Estimated by a model fitted to DFT

Q: What does ML-predicted r2SCAN+rVV10 give for a cubic Nb3Pt(111)/cubic LuS(100) stack?
A: The work of separation is 2.58 J/m².